Throughout this document, values are a machine-learned model's estimates of what the named functional would produce, not calculations or measurements. Some random noise has been added.

For the V_N defect and Pt at a site normally held by N on neighbouring sites in Si2N2O (remark: all defects neutral), we find the estimated HSE06 pair binding energy to be 2.24 eV.
Note on the nearest-neighbour configuration of the Bi-on-Sn substitution and interstitial Pt in rutile SnO2 (remark: all defects neutral): pair binding energy with estimated HSE06 is 1.1 eV.
Question: For P on the Sr sublattice and the La-on-Sr substitution in adjacent positions in the SrTiO3 lattice, what is the pair stabilization energy (energy saved by combining two neutral defects into a neutral complex) in estimated HSE06? Answer: about 0.1 eV.
Modelling a pair of adjacent defects in zinc-blende AlAs comprising the Ta_i defect and the Ru_i defect (remark: all defects neutral) with estimated HSE06, one finds that the defect-pair binding energy is 1.41 eV.
If estimated HSE06 is used for the 1NN complex of a single F atom replacing O with an interstitial B atom in θ-Al2O3 (remark: all defects neutral), the resulting defect-pair binding energy is about 0.14 eV.
Estimated pairwise binding energy for a defect pair in ZnO with interstitial Ag next to interstitial O (remark: all defects neutral) (estimated HSE06): about 1.6 eV.
Next is a complex of a single Zn interstitial and Mg substituting for Ti at nearest-neighbour separation in rutile TiO2, where estimated HSE06 puts the binding energy (neutral pair relative to its separate neutral parts, positive if bound) at about 3.8 eV.
In the estimated HSE06 description of interstitial Cr adjacent to the Br_As substitutional defect in AlAs, the pair binding energy (neutral charge states, negative if unbound) is 0.5 eV.
Modelling substitutional H on the S site and a single Ag atom replacing Zn in adjacent positions in the zinc-blende ZnS lattice with estimated HSE06, one finds that the binding energy (energy released when two neutral defects form a neutral pair) is about 2.1 eV.
